At the ML-r2SCAN level, CaYRh₂ [No. 123] shows a lowest free-carrier plasma energy of 5.6 eV.

At the ML-r2SCAN level, Ir3Mg7Mo2 [R-3m] shows a best-axis ρλ of 16 ×10⁻¹⁶ Ω m².

According to ML-r2SCAN, Sc3InMn2 [P4/mmm] has a second-order elastic constant C66 of 45 GPa.

According to ML-r2SCAN + spin-orbit coupling, Na(H2Se)(SeH) [C2/m] has a spin-splitting coefficient α_VB of 0.000 eV Å.

According to ML-r2SCAN+U, NiVO3 [P-1] has a ΔE to next CB (same spin) of 0.0 eV.

According to ML-r2SCAN+rVV10, PbSnS₂ [No. 26] has an electron effective mass along [001] of 0.3 m_e.

According to ML-r2SCAN + spin-orbit coupling, Tl₂CeCu₂S₄ [No. 12] has a valence-band spin-splitting energy of 0.0 meV.

At the ML-r2SCAN level, In₈Al₂Ge [No. 12] shows an imaginary part of the dielectric constant due to interband transitions at 0.75 eV of 114.

According to ML-r2SCAN+U and HSE06, Ac₂La₅Sb₃Mo₃O₂₆ [No. 9] has a maximum longitudinal piezoelectric modulus e of 0.7 C/m².

According to ML-r2SCAN, Ba₂Pd₄SiPt₃ [No. 115] has an imaginary part of the dielectric constant due to interband transitions at 1.5 eV of 22.

At the ML-r2SCAN level, LaPtAuIn₂ [No. 129] shows an imaginary part of the dielectric constant due to interband transitions at 1.25 eV of 22.

According to ML-r2SCAN, Mn₃C₂ [No. 127] has an α_s (opaque sample) of 44 %.

According to ML-r2SCAN, W₁₂Fe₇B₁₆ [No. 191] has a spin polarization ratio at the Fermi energy (absolute value) of 1 %.

According to ML-r2SCAN, ZrRuPdAl [No. 216] has a reflectance at 550 nm of 44 %.

At the ML-r2SCAN level, Ba₂Pd₄Si₃P [No. 115] shows an imaginary part of the dielectric constant due to interband transitions at 3 eV of 5.9.

At the ML-r2SCAN level, Sb₄BTe₅ [No. 12] shows a position of the reflectivity dip of 551 nm.